Properties predicted by machine learning for known or invented materials (not simulated directly):

At the ML-DFT (r2SCAN) level, paired Ge-on-V and V-on-Ge antisites in orthorhombic Nb<sub>2</sub>V<sub>8</sub>Ge<sub>7</sub>O<sub>38</sub> (space group Pmmn) (charge: 0) shows a ΔE for site exchange of a nearby atom pair of 0.56 eV.